Calculated results with some random noise added

1. hafnium dioxide (space group #29), C-Ta pair (C(O)–Ta(Hf)): approximate HSE06 trap level Et − Ev (+3/−1) 3.05 eV